Machine-learning estimates for possibly hypothetical materials (not calculations).

When SiO2/HfO2 (amorphous, oxide dipole layer with Ca/V = 50/50) is calculated with ML-r2SCAN (remark: a learned potential made the glass; this method failed a lab check; the HfO2 is largely crystalline), the V_th shift is -0.46 V.

We ran ML-r2SCAN on SiO2/HfO2 (amorphous, oxide dipole layer with C/Th = 50/50) (remark: a learned potential made the glass; this method failed a lab check; the HfO2 is largely crystalline) and found that its V_th shift is -0.49 V.

When SiO2/HfO2 (amorphous, oxide dipole layer with V/Cs = 75/25) is calculated with ML-r2SCAN (remark: a learned potential made the glass; this method failed a lab check; the HfO2 is largely crystalline), the V_th shift is -0.88 V.

When SiO2/HfO2 (amorphous, oxide dipole layer with P/Ta = 75/25) is calculated with ML-r2SCAN (remark: a learned potential made the glass; this method failed a lab check; the HfO2 is largely crystalline), the V_th shift is -0.52 V.

When SiO2/HfO2 (amorphous, oxide dipole layer with Ag/Mo = 75/25) is calculated with ML-r2SCAN (remark: a learned potential made the glass; this method failed a lab check; the HfO2 is largely crystalline), the V_th shift is -0.86 V.

When SiO2/HfO2 (amorphous, oxide dipole layer with B/Sm = 75/25) is calculated with ML-r2SCAN (remark: a learned potential made the glass; this method failed a lab check; the HfO2 is largely crystalline), the V_th shift is -0.27 V.

When the a-SiO2/a-HfO2 interface with TaO_x interlayer (Ta dose 3.6×10¹⁴ cm⁻²) is calculated with ML-r2SCAN (remark: a learned potential made the glass; this method failed a lab check; the HfO2 is largely crystalline), the V_th shift is -0.22 V.

When amorphous SiO2/HfO2 with an oxide layer of U, at 10.9×10¹⁴ cations/cm² is calculated with ML-r2SCAN (remark: a learned potential made the glass; this method failed a lab check; the HfO2 is largely crystalline), the V_th shift is -0.26 V.

We ran ML-r2SCAN on amorphous SiO2/HfO2 with an oxide layer of Mo, at 3.6×10¹⁴ cations/cm² (remark: a learned potential made the glass; this method failed a lab check; the HfO2 is largely crystalline) and found that its V_th shift is -0.25 V.

We ran ML-r2SCAN on SiO2/HfO2 (amorphous, oxide dipole layer with In/Ag = 75/25) (remark: a learned potential made the glass; this method failed a lab check; the HfO2 is largely crystalline) and found that its V_th shift is -0.48 V.

When SiO2/HfO2 (amorphous, oxide dipole layer with Sm/Y = 50/50) is calculated with ML-r2SCAN (remark: a learned potential made the glass; this method failed a lab check; the HfO2 is largely crystalline), the V_th shift is -0.45 V.

When SiO2/HfO2 (amorphous, oxide dipole layer with Li/Ho = 50/50) is calculated with ML-r2SCAN (remark: a learned potential made the glass; this method failed a lab check; the HfO2 is largely crystalline), the V_th shift is -0.66 V.

We ran ML-r2SCAN on SiO2/HfO2 (amorphous, oxide dipole layer with La/Li = 75/25) (remark: a learned potential made the glass; this method failed a lab check; the HfO2 is largely crystalline) and found that its V_th shift is -0.74 V.

When SiO2/HfO2 (amorphous, oxide dipole layer with Mg/Zr = 50/50) is calculated with ML-r2SCAN (remark: a learned potential made the glass; this method failed a lab check; the HfO2 is largely crystalline), the V_th shift is -0.19 V.

We ran ML-r2SCAN on amorphous SiO2/HfO2 with an oxide layer of 75% Tl and 25% Y (remark: a learned potential made the glass; this method failed a lab check; the HfO2 is largely crystalline) and found that its V_th shift is -1.02 V.

We ran ML-r2SCAN on SiO2/HfO2 (amorphous, oxide dipole layer with U/Tc = 75/25) (remark: a learned potential made the glass; this method failed a lab check; the HfO2 is largely crystalline) and found that its V_th shift is -0.27 V.

We ran ML-r2SCAN on SiO2/HfO2 (amorphous, oxide dipole layer with Lu/Ta = 75/25) (remark: a learned potential made the glass; this method failed a lab check; the HfO2 is largely crystalline) and found that its V_th shift is -0.14 V.

We ran ML-r2SCAN on SiO2/HfO2 (amorphous, oxide dipole layer with Eu/Sm = 75/25) (remark: a learned potential made the glass; this method failed a lab check; the HfO2 is largely crystalline) and found that its V_th shift is -0.43 V.

We ran ML-r2SCAN on SiO2/HfO2 (amorphous, oxide dipole layer with Al/V = 50/50) (remark: a learned potential made the glass; this method failed a lab check; the HfO2 is largely crystalline) and found that its V_th shift is 0.03 V.

We ran ML-r2SCAN on SiO2/HfO2 (amorphous, oxide dipole layer with Nb/Sn = 75/25) (remark: a learned potential made the glass; this method failed a lab check; the HfO2 is largely crystalline) and found that its V_th shift is -0.22 V.

When SiO2/HfO2 (amorphous, oxide dipole layer with Sr/Hg = 75/25) is calculated with ML-r2SCAN (remark: a learned potential made the glass; this method failed a lab check; the HfO2 is largely crystalline), the V_th shift is -1.20 V.

We ran ML-r2SCAN on amorphous SiO2/HfO2 with an oxide layer of 75% B and 25% Cs (remark: a learned potential made the glass; this method failed a lab check; the HfO2 is largely crystalline) and found that its V_th shift is -0.97 V.

We ran ML-r2SCAN on an amorphous SiO2–HfO2 dielectric stack whose Pm–Zr–O interlayer contains 3.6×10¹⁴ cations per square centimetre (50% Pm and 50% Zr) (remark: a learned potential made the glass; this method failed a lab check; the HfO2 is largely crystalline) and found that its V_th shift is -0.33 V.

When amorphous SiO2/HfO2 with an oxide layer of 75% Ta and 25% Po is calculated with ML-r2SCAN (remark: a learned potential made the glass; this method failed a lab check; the HfO2 is largely crystalline), the V_th shift is -0.67 V.

We ran ML-r2SCAN on amorphous SiO2/HfO2 with an oxide layer of 75% Ta and 25% Sc (remark: a learned potential made the glass; this method failed a lab check; the HfO2 is largely crystalline) and found that its V_th shift is -0.12 V.

We ran ML-r2SCAN on SiO2/HfO2 (amorphous, oxide dipole layer with Rb/Ce = 75/25) (remark: a learned potential made the glass; this method failed a lab check; the HfO2 is largely crystalline) and found that its V_th shift is -1.56 V.

We ran ML-r2SCAN on SiO2/HfO2 (amorphous, oxide dipole layer with In/Lu = 75/25) (remark: a learned potential made the glass; this method failed a lab check; the HfO2 is largely crystalline) and found that its V_th shift is -0.16 V.

When amorphous SiO2/HfO2 with an oxide layer of 75% Po and 25% Lu is calculated with ML-r2SCAN (remark: a learned potential made the glass; this method failed a lab check; the HfO2 is largely crystalline), the V_th shift is -0.77 V.

When SiO2/HfO2 (amorphous, oxide dipole layer with Th/Cs = 75/25) is calculated with ML-r2SCAN (remark: a learned potential made the glass; this method failed a lab check; the HfO2 is largely crystalline), the V_th shift is -0.81 V.

When SiO2/HfO2 (amorphous, oxide dipole layer with Gd/Dy = 75/25) is calculated with ML-r2SCAN (remark: a learned potential made the glass; this method failed a lab check; the HfO2 is largely crystalline), the V_th shift is -0.43 V.

We ran ML-r2SCAN on SiO2/HfO2 (amorphous, oxide dipole layer with Al/Po = 75/25) (remark: a learned potential made the glass; this method failed a lab check; the HfO2 is largely crystalline) and found that its V_th shift is -0.40 V.

When SiO2/HfO2 (amorphous, oxide dipole layer with Th/Ce = 75/25) is calculated with ML-r2SCAN (remark: a learned potential made the glass; this method failed a lab check; the HfO2 is largely crystalline), the V_th shift is -0.44 V.